| compound | symmetry | case | theory | remark | result |
|---|---|---|---|---|---|
| Co2NiPt6 | Fmmm | - | ML-r²SCAN | - | lowest plasmon 22.9 eV |
| silver sulphite | P21/c | Sc_Ag defect, growth conditions giving the lowest defect formation energy | ML-r2SCAN with HSE06 band edges | further charges may be stable | formation energy with Fermi level at valence band top (charge 0) 4.26 eV |
| ordered TiAl0.5Ga0.5ZnPd | Pmmm | - | ML-r²SCAN | - | interband ε2 (1.25 eV) 27.1 |
| Ti4FeIr5 | P4/mmm | - | ML-r²SCAN | - | highest plasma frequency 5.23 eV |
| LaLuO2(GeN2) | P3m1 | - | ML-HSE06 | - | electronic polarisability 13.6 Å³ per formula unit |
| Ru3Al2Ge3 | P-1 | H_i defect, growth conditions giving the lowest defect formation energy | ML-r2SCAN with HSE06 band edges | further charges may be stable | formation energy with Fermi level at valence band top (charge -1) 2.10 eV |
| N2SnC | P63/mmc | - | ML-r²SCAN | - | daylight through a 10 nm film 69.7 % |
| Ce8P3NSe4 | R-3m | - | ML-r²SCAN | - | wavelength (dip in reflectance) 657 nm |